Task: estimate the ML-r2SCAN+rVV10 with HSE06 band edges result for Fm-3m Ag(100) on P4/nmm Ba2OTe(001) (remark: this method failed a lab check).
Answer: Schottky barrier Φ_n 0.49 eV

Task: estimate the ML-r2SCAN+rVV10 with HSE06 band edges result for Fm-3m PtSn2(111) on P21/m ZrSe3(001) (remark: this method failed a lab check).
Answer: Schottky barrier Φ_n 0.27 eV

Q: What does ML-r2SCAN+rVV10 with HSE06 band edges give for P6/mmm YGa2(10-11) on P63mc Al4SiC4(10-10) (remark: this method failed a lab check)?
A: The Schottky barrier Φ_n is 0.68 eV.

Q: What does ML-r2SCAN+rVV10 with HSE06 band edges give for the CoSi(110)/BaSiN2(010) interface (remark: this method failed a lab check)?
A: The Schottky barrier Φ_n is 3.79 eV.

Task: estimate the ML-r2SCAN+rVV10 with HSE06 band edges result for the ZrRu(110)/MgO(100) interface, lattice match 2 (remark: this method failed a lab check).
Answer: Schottky barrier Φ_n 2.68 eV

Q: What does ML-r2SCAN+rVV10 with HSE06 band edges give for the VRh3(100)/YSF(10-10) interface (remark: this method failed a lab check)?
A: The Schottky barrier Φ_n is 0.96 eV.

Task: estimate the ML-r2SCAN+rVV10 with HSE06 band edges result for the Cu(111)/KLaS2(10-14) interface (remark: this method failed a lab check).
Answer: Schottky barrier Φ_n 0.85 eV

Task: estimate the ML-r2SCAN+rVV10 with HSE06 band edges result for the LaS(100)/MgO(100) interface, lattice match 2 (remark: this method failed a lab check).
Answer: Schottky barrier Φ_n 2.11 eV

Q: What does ML-r2SCAN+rVV10 with HSE06 band edges give for the CuAl2(101)/YPtSb(110) interface (remark: this method failed a lab check)?
A: The Schottky barrier Φ_n is 0.60 eV.

Task: estimate the ML-r2SCAN+rVV10 with HSE06 band edges result for the TiAl3(101)/GeSb2Te4(0001) interface (remark: this method failed a lab check).
Answer: Schottky barrier Φ_n -0.01 eV

Q: What does ML-r2SCAN+rVV10 with HSE06 band edges give for the RuAl(100)/AlF3(11-20) interface (remark: this method failed a lab check)?
A: The Schottky barrier Φ_n is 2.58 eV.

Q: What does ML-r2SCAN+rVV10 with HSE06 band edges give for P63/mmc Lu(10-10) on I-42d CdSiAs2(110) (remark: this method failed a lab check)?
A: The Schottky barrier Φ_n is 0.56 eV.

Q: What does ML-r2SCAN+rVV10 with HSE06 band edges give for the Mg(0001)/MgTe2(100) interface (remark: this method failed a lab check)?
A: The Schottky barrier Φ_n is 0.98 eV.

Task: estimate the ML-r2SCAN+rVV10 with HSE06 band edges result for the AuSn4(001)/NbO2(101) interface (remark: this method failed a lab check).
Answer: Schottky barrier Φ_n 0.38 eV

Q: What does ML-r2SCAN+rVV10 with HSE06 band edges give for the Nb4AlC3(0001)/MgO(100) interface, lattice match 2 (remark: this method failed a lab check)?
A: The Schottky barrier Φ_n is 2.77 eV.

Task: estimate the ML-r2SCAN+rVV10 with HSE06 band edges result for the MoC(10-10)/Ge(110) interface (remark: this method failed a lab check).
Answer: Schottky barrier Φ_n 0.39 eV

Task: estimate the ML-r2SCAN+rVV10 with HSE06 band edges result for the RuAl(100)/CaSc2O4(100) interface (remark: this method failed a lab check).
Answer: Schottky barrier Φ_n 2.13 eV

Q: What does ML-r2SCAN+rVV10 with HSE06 band edges give for Pm-3m VRh3(100) on Pbcn CaNb2O6(010) (remark: this method failed a lab check)?
A: The Schottky barrier Φ_n is 1.23 eV.

Task: estimate the ML-r2SCAN+rVV10 with HSE06 band edges result for the TaS2(0001)/Ca3PN(110) interface (remark: this method failed a lab check).
Answer: Schottky barrier Φ_n 1.60 eV

Task: estimate the ML-r2SCAN+rVV10 with HSE06 band edges result for the NiB(110)/cubic HfO2(110) interface (remark: this method failed a lab check).
Answer: Schottky barrier Φ_n 2.15 eV

Q: What does ML-r2SCAN+rVV10 with HSE06 band edges give for the V(110)/GeAsSe(001) interface (remark: this method failed a lab check)?
A: The Schottky barrier Φ_n is 1.26 eV.

Q: What does ML-r2SCAN+rVV10 with HSE06 band edges give for Cmcm HfSi2(010) on Fm-3m KF(100) (remark: this method failed a lab check)?
A: The Schottky barrier Φ_n is 1.11 eV.

Q: What does ML-r2SCAN+rVV10 with HSE06 band edges give for the YP(100)/Pr2O2Te(103) interface (remark: this method failed a lab check; 4f levels left out)?
A: The Schottky barrier Φ_n is 1.38 eV.

Task: estimate the ML-r2SCAN+rVV10 with HSE06 band edges result for Pmmn Ag3Sn(100) on P4/nmm AgLaOS(102) (remark: this method failed a lab check).
Answer: Schottky barrier Φ_n 1.12 eV

Q: What does ML-r2SCAN+rVV10 with HSE06 band edges give for the Ti2AlN(0001)/Si2N2O(010) interface (remark: this method failed a lab check)?
A: The Schottky barrier Φ_n is 3.24 eV.

Task: estimate the ML-r2SCAN+rVV10 with HSE06 band edges result for the Nb2Se(001)/LaVO4(001) interface (remark: this method failed a lab check).
Answer: Schottky barrier Φ_n 0.68 eV

Q: What does ML-r2SCAN+rVV10 with HSE06 band edges give for the Tl(0001)/La2SiO5(010) interface (remark: this method failed a lab check)?
A: The Schottky barrier Φ_n is 2.39 eV.

Q: What does ML-r2SCAN+rVV10 with HSE06 band edges give for Im-3m Nb(100) on P63/mmc InGaO3(10-12) (remark: this method failed a lab check)?
A: The Schottky barrier Φ_n is -0.30 eV.

Q: What does ML-r2SCAN+rVV10 with HSE06 band edges give for Pm-3m RuAl(110) on I-42d CuBSe2(110) (remark: this method failed a lab check)?
A: The Schottky barrier Φ_n is 1.42 eV.

Task: estimate the ML-r2SCAN+rVV10 with HSE06 band edges result for the LaH2(110)/monoclinic HfZrO4(102) [ferroelectric hafnia (210)] interface (remark: this method failed a lab check).
Answer: Schottky barrier Φ_n 1.03 eV

Q: What does ML-r2SCAN+rVV10 with HSE06 band edges give for the MoC(11-20)/ZnSe(110) interface (remark: this method failed a lab check)?
A: The Schottky barrier Φ_n is 0.73 eV.

Q: What does ML-r2SCAN+rVV10 with HSE06 band edges give for the Re(0001)/ZnSnF6(01-12) interface (remark: this method failed a lab check)?
A: The Schottky barrier Φ_n is 0.76 eV.